Approximate values from a learned model for materials that may not exist (not first-principles results):

platinum containing dissolved carbon at 550 kelvin
functional: ML-r2SCAN meta-GGA
free energy of segregation to grain boundaries: -0.36 eV

tungsten containing dissolved potassium at 600 kelvin
functional: ML-r2SCAN meta-GGA
free energy of segregation to grain boundaries: -2.72 eV